# Learned estimates of DFT results for materials that may not exist (not first-principles results)

ML-r2SCAN run on SrSnO2 (space group Pca21) finished: E_form = -2.24 eV/atom
ML-r2SCAN run on Ba2RbIrO4 (space group I-4m2) finished: E_form = -1.93 eV/atom
ML-PBEsol run on PtCuAu2 (space group #99) finished: E_form = -0.05 eV/atom
ML-HSE06 run on Mg7CdV8F16 (space group P-1) finished: E_form = -2.60 eV/atom
ML-r2SCAN run on SrScCr10 (space group #47) finished: E_form = 0.23 eV/atom
ML-r2SCAN run on Ta3Rh2Pt3 (space group #71) finished: E_form = -0.64 eV/atom
ML-r2SCAN run on Hf5Mg7Pt2Au5 (space group #216) finished: E_form = -0.64 eV/atom
ML-r2SCAN run on Th3Ni2B2C3 (space group #139) finished: E_form = -0.56 eV/atom
ML-r2SCAN run on TaZrSi (space group Pnma) finished: E_form = -0.74 eV/atom
ML-r2SCAN+U+rVV10 run on Rb3Mn2Br8 (space group #64) finished: E_form = -1.46 eV/atom
ML-r2SCAN run on NbCrGaFeGe2 (space group #43) finished: E_form = -0.11 eV/atom
ML-HSE06 run on scandium oxyorthosilicate (Sc2SiO5) (space group #58) finished: E_form = -3.45 eV/atom